{"formula": "Sr3LuCd3GaPo3O15", "sg": "P1", "xc": "ML-r2SCAN", "shear modulus [GPa]": 41}
{"formula": "Mg2MnSb2RhO12", "sg": "C2", "xc": "ML-HSE06", "estimated band gap [eV]": 0.7}
{"formula": "junction between Al0.75In0.25N and Ga0.8125Al0.1875N, pseudomorphic on ZnO(10−10)", "xc": "ML-HSE06 with spin–orbit coupling", "remark": "this method failed a lab check", "valence band offset ΔE_v (positive if lower in Al0.1875Ga0.8125N) [eV]": -0.2}
{"formula": "Cd2GeAs4(100) with a hexagonal MoTe2(0001) overlayer", "xc": "ML-r2SCAN+rVV10 with HSE06 band edges", "valence band offset ΔE_v (positive if lower in Cd2GeAs4) [eV]": -0.3}
{"formula": "melt-quenched amorphous (Al2O3)0.76(In2O3)0.24", "xc": "ML-r2SCAN", "remark": "a learned potential made the glass", "static dielectric constant": 10}
{"formula": "BaNd2SrO5", "sg": "Pna21", "xc": "ML-r2SCAN", "remark": "without LO-TO splitting", "highest phonon wavenumber at q = 0 (without LO–TO splitting) [cm-1]": 572}
{"formula": "Ce2ScAlTe6Se4", "sg": "Amm2", "xc": "ML-r2SCAN", "shear modulus [GPa]": 18}
{"formula": "Zr2Pt2Sn", "sg": "Cmmm", "xc": "ML-r2SCAN", "plasma frequency [eV]": 4.5}
{"formula": "La3InS6", "sg": "Cmc21", "xc": "ML-HSE06", "electronic part of the relative permittivity (ε_el)": 5.5}
{"formula": "Ag(111) in contact with LaPO4(010) (monazite type)", "xc": "ML-r2SCAN+rVV10 with HSE06 band edges", "n-type Schottky barrier height [eV]": 3.6}
{"formula": "MgZnS2", "sg": "R3m", "xc": "ML-r2SCAN", "formation energy from the elements [eV/atom]": -1.3}
{"formula": "Be2Sn2As3P", "sg": "C2", "case": "N_P", "xc": "ML-HSE06", "remark": "further charges may be stable", "acceptor ionization energy (-/0) [eV]": 1.0}
{"formula": "La4Mn", "sg": "I41/amd", "xc": "ML-r2SCAN", "shear modulus [GPa]": 15}
{"formula": "Cs4Cl3F", "sg": "Cmmm", "xc": "ML-r2SCAN+rVV10", "shear modulus [GPa]": 7}
{"formula": "Sr2Gd3Ta2MoO10", "sg": "P21", "xc": "ML-r2SCAN", "remark": "without LO-TO splitting", "highest phonon wavenumber at q = 0 (without LO–TO splitting) [cm-1]": 710}
{"formula": "GaN(0001) covered by Ti3Ir", "xc": "ML-r2SCAN with HSE06 band edges", "remark": "this method failed a lab check", "n-type Schottky barrier height [eV]": 0.5}
{"formula": "Cmcm TiSi2(021) on R-3 Pd20Te7(11-20)", "xc": "ML-r2SCAN+rVV10", "remark": "this method failed a lab check", "ideal work of separation (W_sep) [J m-2]": 2.9}
{"formula": "HfO2 covered by Ag3Zn", "xc": "ML-r2SCAN", "remark": "a learned potential made the glass; this method failed a lab check", "gate electrode EWF [eV]": 3.9}
{"formula": "PbAs2O6", "sg": "P21/m", "xc": "ML-r2SCAN", "total (electronic + ionic) dielectric constant": 17}
{"formula": "N in the Al matrix (T = 850 K)", "xc": "ML-r2SCAN", "free energy of solute segregation to grain boundaries [eV]": -0.3}
{"formula": "(1 1 1) InBO3 surface", "sg": "C2", "case": "from the bulk band edges", "xc": "ML-HSE06", "ionization potential (IP) [eV]": 8.3}
{"formula": "(0 0 1) Fe3As surface", "sg": "Fmm2", "xc": "ML-RPBE", "DFT-RPBE CO adsorption energy [eV]": -1.3}
{"formula": "Ni2V4MoO15", "sg": "Cm", "case": "at a temperature of 300 K", "xc": "ML-r2SCAN", "isotopically pure lattice thermal conductivity [W m-1 K-1]": 2.3}
{"formula": "HfTa5TiAl6Zn", "sg": "P1", "xc": "ML-PBEsol", "shear modulus [GPa]": 89}